Neural-network predictions for known or invented materials

TiCuBi4PdRh in P4/mbm / ML-r2SCAN meta-GGA / transverse sound speed 1.53 km/s
Ba2V9Ga in P4/mmm / ML-r2SCAN meta-GGA / transverse sound speed 2.17 km/s
TiPd9Si2 in P4/mmm / ML-r2SCAN meta-GGA / transverse sound speed 2.67 km/s
Mn2NiP2CO13 in P-1 / ML-r²SCAN+U / transverse sound speed 3.34 km/s
Ni2ZrSn in Fm-3m / ML-r2SCAN meta-GGA / transverse sound speed 2.43 km/s
HfMnRhGe2 in I-4m2 / ML-r2SCAN meta-GGA / transverse sound speed 2.38 km/s
BaNa2 in P63/mmc / ML-r2SCAN meta-GGA / transverse sound speed 1.48 km/s
Te2Co3Ga in P-3m1 / ML-r2SCAN meta-GGA / transverse sound speed 1.85 km/s
SrPtSeO6 in P312 / ML-r2SCAN meta-GGA / transverse sound speed 2.88 km/s
V3S2 in Aem2 / ML-r2SCAN meta-GGA / transverse sound speed 3.51 km/s
ordered Hf1.5Ti0.5Mn in P4/mmm / ML-r2SCAN meta-GGA / transverse sound speed 2.22 km/s
FeGeTe3 in R-3 / ML-r²SCAN+rVV10 / transverse sound speed 1.63 km/s
Bi8MoPt3Se15 in Cmcm / ML-r²SCAN+rVV10 / transverse sound speed 1.54 km/s
K2Fe(SeO4)F3 in Pbcn / ML-r²SCAN+U / transverse sound speed 2.37 km/s
VSiF7 in Immm / ML-r²SCAN+U / transverse sound speed 3.04 km/s
Ga3Au in Pm-3m / ML-r2SCAN meta-GGA / transverse sound speed 1.118 km/s
YTiCoAs in I4/mmm / ML-r2SCAN meta-GGA / transverse sound speed 3.06 km/s
Cu3Ti4Te8 in P-3m1 / ML-r2SCAN meta-GGA / transverse sound speed 2.27 km/s
Mn8O13 in R-3 / ML-r²SCAN+U / transverse sound speed 3.75 km/s
Ba4Ca3Y3Ag4 in C2/c / ML-r2SCAN meta-GGA / transverse sound speed 1.39 km/s
C6H12PtO14P2 in P-1 / ML-r²SCAN+U+rVV10 / transverse sound speed 2.10 km/s
La8Ni2C in C2/m / ML-r2SCAN meta-GGA / transverse sound speed 1.41 km/s
V6MnAl in Pm-3 / ML-r2SCAN meta-GGA / transverse sound speed 3.94 km/s
Al2ZrZn3 in P-4m2 / ML-r2SCAN meta-GGA / transverse sound speed 3.28 km/s
Gd8Lu7CrO24 in P-1 / ML-r2SCAN meta-GGA / transverse sound speed 2.94 km/s
C14Cs10CoN6O4 in Cc / ML-r²SCAN+rVV10 / transverse sound speed 1.33 km/s
AgTi3Te6 in R-3 / ML-r2SCAN meta-GGA / transverse sound speed 1.86 km/s
PdCoIrO6 in P2/m / ML-r²SCAN+U / transverse sound speed 3.29 km/s
Sr5Ti2As2P8 in P21 / ML-r2SCAN meta-GGA / transverse sound speed 2.70 km/s
C14H6Ni2O18Tb2 in I4/mmm / ML-r²SCAN+rVV10 / transverse sound speed 2.79 km/s
Ba2Sr3MgAl5 in R-3m / ML-r2SCAN meta-GGA / transverse sound speed 2.41 km/s
Na3Ti3Nb3AsSe14 in P-6m2 / ML-r2SCAN meta-GGA / transverse sound speed 1.86 km/s